| Crystal | Theory | Remark | Work of separation [J m⁻²] |
|---|---|---|---|
| Fm-3m PbSe(100) on P4/nmm SrHCl(001) | ML-r2SCAN+rVV10 | this method failed a lab check | 0.35 |
| cubic SiGe(110) grown on cubic Ge(110), lattice match 2 | ML-r2SCAN+rVV10 | this method failed a lab check | 2.78 |
| cubic Laves phase YNi2(110) grown on cubic La2Hf2O7(110) | ML-r2SCAN+rVV10 | this method failed a lab check | 1.47 |
| tetragonal Hf2Ge(101) grown on cubic AlSb(110) | ML-r2SCAN+rVV10 | this method failed a lab check | 1.84 |